Machine-learning estimates, not calculations

orthorhombic PtGe$_2$ (010)/hexagonal PrBr$_3$ (10$\bar{1}$0) stack
functional: ML-estimated r2SCAN+rVV10
remark: this method failed a lab check: work of separation
work of separation: 0.3 J/m²

delafossite PtCoO$_2$ (01$\bar{1}$2)/orthorhombic KCuO$_2$ (110) stack
functional: ML-estimated r2SCAN+rVV10
remark: this method failed a lab check: work of separation
work of separation: 0.89 J/m²

Pt (001)/Si-terminated V$_3$Si (111) (A15 type) stack
functional: ML-estimated r2SCAN+rVV10
remark: this method has passed no lab check, and failed one on pairs that react
work of separation: 5.34 J/m²

hexagonal Nb$_3$Se$_4$ (10$\bar{1}$0)/cubic MgAg (110) stack
functional: ML-estimated r2SCAN+rVV10
work of separation: 1.18 J/m²

rhombohedral PdCoO$_2$ (01$\bar{1}$2)/high-temperature BaGeO$_3$ (001) stack
functional: ML-estimated r2SCAN+rVV10
remark: this method failed a lab check: work of separation
work of separation: 0.8 J/m²

hexagonal Ta$_2$AlC (0001)/orthorhombic IrSi (011) stack
functional: ML-estimated r2SCAN+rVV10
work of separation: 4.76 J/m²

orthorhombic CoGe$_2$ (110)/cubic YB$_6$ (110) stack
functional: ML-estimated r2SCAN+rVV10
work of separation: 2.9 J/m²

TiAl (101)/ZrO$_2$ (001) (baddeleyite structure) stack
functional: ML-estimated r2SCAN+rVV10
remark: this method failed a lab check: a work of adhesion's change between two substrates
work of separation: 2.18 J/m²

cubic TiC (100)/tetragonal CoSn$_2$ (101) stack
functional: ML-estimated r2SCAN+rVV10
work of separation: 1.64 J/m²

tetragonal Mo$_3$B$_2$ (100)/orthorhombic CaAg (001) stack
functional: ML-estimated r2SCAN+rVV10
work of separation: 2.4 J/m²

orthorhombic La$_3$TaO$_7$ (100)/cubic AlP (100) stack
functional: ML-estimated r2SCAN+rVV10
work of separation: 1.86 J/m²

orthorhombic Pd$_7$Se$_4$ (110)/tetragonal AgAlSe$_2$ (110) stack
functional: ML-estimated r2SCAN+rVV10
remark: this method failed a lab check: work of separation
work of separation: 1.14 J/m²

orthorhombic CaTi$_2$O$_4$ (001)/orthorhombic PbO (100) stack
functional: ML-estimated r2SCAN+rVV10
remark: this method failed a lab check: work of separation
work of separation: 0.63 J/m²

tetragonal Ca$_2$ZnN$_2$ (001)/cubic pyrochlore Ca$_2$Ta$_2$O$_7$ (100) stack
functional: ML-estimated r2SCAN+rVV10
work of separation: 1.59 J/m²

monoclinic ZrTe$_3$ (10$\bar{1}$)/orthorhombic LaLuO$_3$ (100) stack
functional: ML-estimated r2SCAN+rVV10
remark: this method failed a lab check: work of separation
work of separation: 0.92 J/m²

hexagonal close-packed Os (10$\bar{1}$0)/tetragonal TiSb$_2$ (101) stack
functional: ML-estimated r2SCAN+rVV10
work of separation: 3.48 J/m²

cubic La (110)/cubic CdTe (110) stack
functional: ML-estimated r2SCAN+rVV10
remark: this method failed a lab check: work of separation
work of separation: 2 J/m²

tetragonal NbTe$_4$ (100)/cubic PtSn$_2$ (110) stack
functional: ML-estimated r2SCAN+rVV10
work of separation: 0.62 J/m²

cubic TaC (100)/B3 BeTe (110) stack
functional: ML-estimated r2SCAN+rVV10
remark: this method failed a lab check: work of separation
work of separation: 0.56 J/m²

cubic LuPd (110)/body-centered cubic Li (111) stack
functional: ML-estimated r2SCAN+rVV10
work of separation: 1.49 J/m²

P-6m2 MoP(10-10) on I4/mmm PbF4(001)
functional: ML-estimated r2SCAN+rVV10
remark: this method failed a lab check: work of separation
work of separation: 1.85 J/m²

cubic FeCo (110)/trigonal SiTe$_2$ (01$\bar{1}$1) stack
functional: ML-estimated r2SCAN+rVV10
work of separation: 2.55 J/m²

orthorhombic Cs$_2$Se$_3$ (110)/orthorhombic LiC (011) stack
functional: ML-estimated r2SCAN+rVV10
work of separation: 0.26 J/m²

Mg (0001)/ZrO$_2$ (110) (polar orthorhombic hafnia structure) stack
functional: ML-estimated r2SCAN+rVV10
remark: this method failed a lab check: a work of adhesion's change between two substrates
work of separation: 1.12 J/m²

I-42m Cu2CdGeSe4(001) on F-43m ZnS(100)
functional: ML-estimated r2SCAN+rVV10
work of separation: 0.61 J/m²

orthorhombic LaFeO$_3$ (100)/monoclinic Ga$_2$Se$_3$ (010) stack
functional: ML-estimated r2SCAN+rVV10
work of separation: 1.19 J/m²

cubic LaH$_2$ (111)/FeSi-type PdGa (100) stack
functional: ML-estimated r2SCAN+rVV10
work of separation: 2 J/m²

cubic BaNbO$_3$ (100)/cubic Sr$_3$SnO (100) stack
functional: ML-estimated r2SCAN+rVV10
work of separation: 1.3 J/m²

Pm-3m TiIr3(111) on Fm-3m Al(111)
functional: ML-estimated r2SCAN+rVV10
work of separation: 5.26 J/m²

cubic Ge (111)/trigonal Mg$_3$Sb$_2$ (01$\bar{1}$1) stack
functional: ML-estimated r2SCAN+rVV10
work of separation: 1.16 J/m²

hexagonal Si$_3$N$_4$ (11$\bar{2}$0)/cubic Li$_2$Se (110) stack
functional: ML-estimated r2SCAN+rVV10
work of separation: 1.56 J/m²

monoclinic Pt$_3$Si (10$\bar{1}$)/Cu3Au-type HfIr$_3$ (100) stack
functional: ML-estimated r2SCAN+rVV10
work of separation: 4.62 J/m²